Surrogate-model predictions

According to estimated r²SCAN+rVV10, the orthorhombic TiB (001)/cubic Nb3Sn (100) interface has a W_sep of 4.1 J m-2.
At the estimated r²SCAN+rVV10 level, the cubic Pd (110)/trigonal CaZn2As2 (10-11) interface (remark: this method failed a lab check: work of separation) shows a W_sep of 2.4 J m-2.
According to estimated r²SCAN+rVV10, the cubic Pt (100)/tetragonal ZnIn2Te4 (100) interface (remark: this method failed a lab check: work of separation) has a W_sep of 2.3 J m-2.
At the estimated r²SCAN+rVV10 level, the tetragonal NbRu (101)/hexagonal LaZn5 (11-21) interface shows a W_sep of 3.2 J m-2.
According to estimated r²SCAN+rVV10, the cubic MgSe2 (100)/tetragonal ZnF2 (110) interface has a W_sep of 1 J m-2.
At the estimated r²SCAN+rVV10 level, P63/mmc Na3As(10-10) on R-3c CaCO3(0001) shows a W_sep of 0.8 J m-2.
At the estimated r²SCAN+rVV10 level, the Sr-ended SrHfO3 (101) (orthorhombic perovskite structure)–AgMg (110) interface (remark: this method failed a lab check: a work of adhesion's change between two substrates) shows a W_sep of 0.7 J m-2.
At the estimated r²SCAN+rVV10 level, the orthorhombic IrGe (001)/orthorhombic Ni2Ge (100) interface shows a W_sep of 2.7 J m-2.